formula	symmetry	case	method	remark	result
Hf5Ga3 on Si(111)	-	-	ML-r2SCAN with HSE06 band edges	this method failed a lab check	n-type SBH 0.37 eV
Er5Si3 contact to SiGe(100)	-	-	ML-DFT (r2SCAN)	-	interfacial energy 0.31 J/m^2
Y6RhIr5	C2/m	-	ML-DFT (r2SCAN)	-	ħω_p 4.04 eV
a-CaO-Al2O3-SiO2 (molar ratio 53.4:24.2:22.4)	-	-	ML-DFT (r2SCAN)	a learned potential made the glass	static dielectric constant 9.5
cubic GaP(100) covered by cubic KCl(100), fit 2	-	-	ML-r2SCAN+rVV10	this method failed a lab check	work of separation 0.34 J/m^2
PdSe2	Pbca	-	ML-HSE06 with spin-orbit coupling	-	predicted energy gap 0.64 eV
amorphous Ge80Sc20 oxynitride with 21% N	-	-	ML-hybrid DFT (HSE06)	a learned potential made the glass	predicted gap with tail states 3.81 eV
Fe5Pd3	I4/mcm	-	ML-r2SCAN, quasi-harmonic to first order	-	average linear CTE at room temperature (r2SCAN) 13.2 ppm/K
CoNpS3Tl(010) surface	Cmcm	-	ML-r2SCAN+D4	-	specific surface energy 0.27 J/m^2
AuBrCl2Fr	I4/mmm	-	ML-r2SCAN+rVV10	-	effective mass (holes) 0.180 m_e
MgO6SeZn2	C2/c	-	ML-DFT (r2SCAN)	-	me* 0.37 m_e
CrO8P2SrZn(-111) surface	P-1	from the bulk band edges	ML-hybrid DFT (HSE06)	-	E_vac − E_VBM 5.61 eV
Fm-3m NbN(100) on Fm-3m PbF2(111), fit 2	-	-	ML-r2SCAN+rVV10	this method failed a lab check	work of separation 1.03 J/m^2
I4/mcm CuAl2(211) on Fm-3m CsF(100)	-	-	ML-r2SCAN+rVV10 with HSE06 band edges	this method failed a lab check	n-type SBH 1.96 eV
BBaLiO8Si2	C2/c	at 300 K	ML-DFT (r2SCAN)	-	lattice thermal conductivity without isotope scattering 2.33 W/(m·K)
PbHfO3/CaSnO3 on YLuO3(001)	-	-	an ML model of a dielectric-dependent hybrid + SOC	this method failed a lab check	valence-band offset (PbHfO3 minus CaSnO3) 1.44 eV
Ga2MgPd4Zn(110) surface	P4/mmm	-	ML-DFT (r2SCAN)	-	specific surface energy 1.15 J/m^2
PdSc2(211) surface	Fd-3m	-	an ML model of the study of adsorption in HSE06+D4 (starting from r2SCAN's structures)	-	E_ads(H) from HSE06+D4 -1.33 eV
RhSn contact to 4H-SiC(000-1)	-	-	ML-DFT (r2SCAN)	-	interfacial energy 1.30 J/m^2
H4NaSb	P21/c	-	ML-r2SCAN+rVV10	without LO-TO splitting	highest optical phonon frequency at Γ 2325 1/cm
Cd3Mg2S4Te	I-4m2	holmium incorporated on the cadmium sublattice	ML-hybrid DFT (HSE06)	further charges may be stable; 4f levels left out	(+1/0) donor level above the valence band 1.71 eV
1L-arsenene contacted by Au(111)	-	-	ML-r2SCAN+rVV10	-	ideal work of separation (unrelaxed) 0.85 J/m^2
GaO3V	R3c	-	ML-hybrid DFT (HSE06)	-	high-frequency dielectric constant 4.78
AsIn3P2	Cc	-	ML-r2SCAN+rVV10	-	me* 0.063 m_e